Surrogate-model predictions

formula & space group & case & method & result \\
\hline
SiC & F-43m & As_C–V_C pair in charge state +2, 3C & ML-estimated HSE06 & activation energy for migration 6.03 eV \\
theta-Al2O3 & - & Mg in place of one Al atom paired with Zn at an Al site & ML-HSE06 & Fermi-level-dependent binding energy at mid-gap -0.53 eV \\
monoclinic HfO2 & - & V_O-Cu_i pair & surrogate HSE06 & defect-pair binding energy for v_O(0) + Cu_i(+1) → v_O–Cu_i(+1) 1.59 eV \\